Throughout this document, values are a machine-learned model's estimates of what the named functional would produce, not calculations or measurements. Some random noise has been added.

When the interface between Sb(0001) and wurtzite-type AlN(11-20) containing Mg at a coverage of 0.86 ML (remark: not checked against measurements) is treated with estimated r2SCAN, the relaxed film-substrate work of separation is 0.78 J/m2.
Entry for Os(0001) on WO3(001) (monoclinic tungsten trioxide structure) with O at 12.9 atoms per nm² where the two meet (remark: this method failed a lab check: a work of adhesion's change between two substrates): estimated r2SCAN+rVV10 work of separation after relaxation = about 0.4 J/m².
Property: binding energy; system: a substitutional Fe atom with C on the Ge sublattice as its nearest neighbour in germanium (remark: all defects neutral); estimated HSE06 value: 0.9 eV.
For the pair dissociation energy (energy needed to split the neutral pair into isolated neutral defects) for a single H interstitial and an interstitial Mo atom in adjacent positions in the zinc-blende GaP lattice, the estimated HSE06 value is 1.7 eV.
